Calculated results with some random noise added

compound; symmetry; case; method; remark; result
monoclinic HfO₂; -; Al-N pair (AlHf–NO); approximate HSE06; the host may rearrange around N_O(+3); binding energy (Al(Hf)¹⁻ + N(O)³⁺ -> (Al(Hf)-N(O))²⁺, > 0 is attractive) 2.8 eV
AlN; -; Mg-Zn pair (MgAl–ZnAl); approximate HSE06; -; binding energy (neutral pair from neutral constituents, > 0 is attractive) -0.05 eV
ZrSiO4; I41/amd; F on O's site next to a vacancy of Si; approximate HSE06; "F_O–v_Si can rearrange into a lower defect; v_Si(0) can rearrange into a lower defect; the host may rearrange around v_Si(0); v_Si can rearrange into a lower defect"; binding energy (neutral pair from neutral constituents, > 0 is attractive) 6.49 eV
GaN; -; Si-Sn pair (SiGa–SnGa); approximate HSE06; -; binding energy (Fermi energy at mid-gap, > 0 is attractive) -0.9 eV
rutile SnO2; P42/mnm; Ta on Sn's site next to a vacancy of Sn; approximate HSE06; "Ta_Sn–v_Sn(+2) can rearrange into a lower defect; the host may rearrange around Ta_Sn–v_Sn(+2); a lower state of Ta_Sn–v_Sn(+2) may be missing; Ta_Sn–v_Sn can rearrange into a lower defect; v_Sn(0) can rearrange into a lower defect; the host may rearrange around v_Sn(0); v_Sn can rearrange into a lower defect"; binding energy (Ta(Sn)¹⁺ + V(Sn)⁰ + h⁺ -> (Ta(Sn)-V(Sn))²⁺, > 0 is attractive) 2.37 eV
wurtzite ZnO; P63mc; Al on Zn's site next to Al on Zn's site; approximate HSE06; -; binding energy (Al(Zn)¹⁺ + Al(Zn)¹⁺ -> (Al(Zn)-Al(Zn))²⁺, > 0 is attractive) -1.07 eV
Si; -; Sn-Si pair (Sn(Si)–Siᵢ); approximate HSE06; -; binding energy (neutral pair from neutral constituents, > 0 is attractive) -0.13 eV
HfZrO4; Pc; Ga on Hf's site next to Y on Hf's site, an ordered alloy; approximate HSE06; -; binding energy (Ga(Hf)¹⁻ + Y(Hf)¹⁻ -> (Ga(Hf)-Y(Hf))²⁻, > 0 is attractive) 0.52 eV
Cu2O; Pn-3m; Zn on Cu's site next to a vacancy of Cu; approximate HSE06; the host may rearrange around v_Cu(0); binding energy (neutral pair from neutral constituents, > 0 is attractive) 2.35 eV
4H-SiC; P63mc; P on C's site next to interstitial C; approximate HSE06; -; binding energy (P(C)¹⁺ + Cᵢ⁰ -> (P(C)-Cᵢ)¹⁺, > 0 is attractive) 0.39 eV
GaP; -; S-S pair (SP–SP); approximate HSE06; -; binding energy (S(P)¹⁺ + S(P)¹⁺ -> (S(P)-S(P))²⁺, > 0 is attractive) -0.08 eV
HfSiO₄; I4₁/amd; F-vacancy pair (FO–VSi); approximate HSE06; "the host may rearrange around F_O–v_Si(0); F_O–v_Si can rearrange into a lower defect; v_Si can rearrange into a lower defect"; binding energy (F(O)¹⁺ + V(Si)¹⁻ -> (F(O)-V(Si))⁰, > 0 is attractive) 2.76 eV